Estimates, from a fitted model

# ML-estimated band gap [electron volts]; ML-estimated formation enthalpy [eV/atom]
LiAs0.9P0.1Se2 = 1.27, -0.61
Cs0.08Rb1.92SnCl3I3 = 1.88, -1.34
Fe0.9Ni0.1CO3 = 3.36, -1.55
Rb2CuBr4 = 1.68, -1.41
Sr3Sb2Se8 = 1.30, -1.15
La2Ge2S7 = 2.71, -1.42
SrFe0.6Cd1.4Sb2 = 0.29, -0.51
TmAgTe1.3O0.7 = 1.56, -1.66
KBaEuTe4 = 0.69, -1.38
K0.1Tl0.9Se = 0.97, -0.38
Na0.6Li1.4TiTeO6 = 3.50, -2.21
NaBiSeS = 0.81, -0.75
LiNa2P (Fm-3m) = 1.76, -0.59
F6Li2Pd0.2Si0.8 = 4.43, -3.17
Nd3Al4Ga3NiO16 = 4.03, -3.06
Cs3LiSn2O6 (C2/c) = 3.83, -1.93